Q: What does ML-DFT (r2SCAN) give for kappa-phase Zr9W4Fe?
A: The estimated bandgap is 0.00 eV.